Estimates from a network trained on simulations (not calculations).

crystal, symmetry, case, theory, result
LiSn2P3O10, P2_1/c, point defect Zn_P, "ML-r2SCAN, against HSE06's band edges", deepest defect level measured from the nearest band edge 1.5 eV
CoPd9Cu2, P4/mmm, -, ML-r²SCAN, estimated electronic band gap Eg with SOC included 0.0 eV
Nb3Co2Ni2Ag2Pt4, Pm, -, ML-r²SCAN, Fermi velocity vF (rms) 2.7 ×10⁵ m/s
Cu2MgGeTe4, I-42m, -, ML-r²SCAN, max. thickness-shear k² 0 %